# Learned estimates of DFT results for possibly hypothetical materials (not first-principles results)

Calculations on bilayer Nb3Cl8 with ML-r2SCAN+rVV10 (remark: this method failed a lab check) yield a work of adhesion of 0.23 J/m^2.
With ML-r2SCAN+rVV10, we obtain for bilayer HfSiTe (remark: this method failed a lab check) a work of adhesion of 0.44 J/m^2.
With ML-r2SCAN+rVV10, we obtain for bilayer HfCoTe2 (remark: this method failed a lab check) a work of adhesion of 0.36 J/m^2.
With ML-r2SCAN+rVV10, we obtain for bilayer HfZrSe4 (remark: this method failed a lab check) a work of adhesion of 0.29 J/m^2.
Calculations on bilayer BiSe₂ with ML-r2SCAN+rVV10 (remark: this method failed a lab check) yield a work of adhesion of 0.34 J/m^2.
Calculations on bilayer CoPSe₃ with ML-r2SCAN+rVV10 (remark: this method failed a lab check) yield a work of adhesion of 0.30 J/m^2.
With ML-r2SCAN+rVV10, we obtain for bilayer NiBi₂O₄ (remark: this method failed a lab check) a work of adhesion of 0.43 J/m^2.
With ML-r2SCAN+rVV10, we obtain for bilayer NbNiTe₃ (remark: this method failed a lab check) a work of adhesion of 0.36 J/m^2.
Calculations on bilayer Na₂Hf(OH)₆ with ML-r2SCAN+rVV10 (remark: this method failed a lab check) yield a work of adhesion of 0.46 J/m^2.
With ML-r2SCAN+rVV10, we obtain for bilayer YHBr₂ (remark: this method failed a lab check) a work of adhesion of 0.19 J/m^2.
With ML-r2SCAN+rVV10, we obtain for bilayer LiAlP₂S₆ (remark: this method failed a lab check) a work of adhesion of 0.23 J/m^2.
With ML-r2SCAN+rVV10, we obtain for bilayer As₂O₃ (remark: this method failed a lab check) a work of adhesion of 0.28 J/m^2.
With ML-r2SCAN+rVV10, we obtain for bilayer Sr₂FeO₃Br (remark: this method failed a lab check) a work of adhesion of 0.32 J/m^2.
With ML-r2SCAN+rVV10, we obtain for bilayer NbRuTe₄ (remark: this method failed a lab check) a work of adhesion of 0.37 J/m^2.
With ML-r2SCAN+rVV10, we obtain for bilayer GeAsSe (remark: this method failed a lab check) a work of adhesion of 0.27 J/m^2.
Calculations on bilayer SnTe with ML-r2SCAN+rVV10 (remark: this method failed a lab check) yield a work of adhesion of 0.39 J/m^2.
With ML-r2SCAN+rVV10, we obtain for bilayer Hf₅P₂As₄ (remark: this method failed a lab check) a work of adhesion of 0.39 J/m^2.
Calculations on bilayer Bi2Te2Se with ML-r2SCAN+rVV10 (remark: this method failed a lab check) yield a work of adhesion of 0.29 J/m^2.
Calculations on bilayer LiNH₃Br with ML-r2SCAN+rVV10 (remark: this method failed a lab check) yield a work of adhesion of 0.30 J/m^2.
Calculations on bilayer CaSnF₄ with ML-r2SCAN+rVV10 (remark: this method failed a lab check) yield a work of adhesion of 0.34 J/m^2.
Calculations on bilayer Ta₃FeSe₈ with ML-r2SCAN+rVV10 (remark: this method failed a lab check) yield a work of adhesion of 0.34 J/m^2.
Calculations on bilayer ZnAs₂O₄ with ML-r2SCAN+rVV10 (remark: this method failed a lab check) yield a work of adhesion of 0.35 J/m^2.
With ML-r2SCAN+rVV10, we obtain for bilayer Pd₅AlI₂ (remark: this method failed a lab check) a work of adhesion of 0.39 J/m^2.
With ML-r2SCAN+rVV10, we obtain for bilayer ScS (remark: this method failed a lab check) a work of adhesion of 0.39 J/m^2.
Calculations on bilayer CuHf₆Ir₆H₄O₂ with ML-r2SCAN+rVV10 (remark: this method failed a lab check) yield a work of adhesion of 0.47 J/m^2.
Calculations on bilayer Td-WTe2 with ML-r2SCAN+rVV10 (remark: this method failed a lab check) yield a work of adhesion of 0.34 J/m^2.
Calculations on bilayer LiSe₂Cl with ML-r2SCAN+rVV10 (remark: this method failed a lab check) yield a work of adhesion of 0.28 J/m^2.
With ML-r2SCAN+rVV10, we obtain for bilayer NbFeP₆ (remark: this method failed a lab check) a work of adhesion of 0.45 J/m^2.
With ML-r2SCAN+rVV10, we obtain for bilayer Ta2MnSe6 (remark: this method failed a lab check) a work of adhesion of 0.34 J/m^2.
With ML-r2SCAN+rVV10, we obtain for bilayer NbOsSe₄ (remark: this method failed a lab check) a work of adhesion of 0.37 J/m^2.
With ML-r2SCAN+rVV10, we obtain for bilayer Co(OH)₂ (remark: this method failed a lab check) a work of adhesion of 0.62 J/m^2.
Calculations on bilayer CrPS₃ with ML-r2SCAN+rVV10 (remark: this method failed a lab check) yield a work of adhesion of 0.27 J/m^2.